Estimates from a network trained on simulations for known or invented materials (not simulated directly)

Calculations on InKSb (No. 12) with ML-r2SCAN+rVV10 yield a gap to the next-higher conduction band of 0.70 eV.

With ML-r2SCAN meta-GGA, we obtain for Pt2PdNb (No. 139) an interband contribution to ε2 at 1.5 eV of 27.4.